Approximate values from a learned model for real and hypothetical materials:

When amorphous Zr69Si31 oxynitride with 50% N is calculated with ML-r2SCAN+rVV10 (remark: a learned potential made the glass), the density is 4.87 g/cm³. We ran ML-DFT (r2SCAN) on the largely disordered La–SiO2 interface (remark: a learned potential made the glass; this method failed a lab check) and found that its effective work function is 3.10 eV.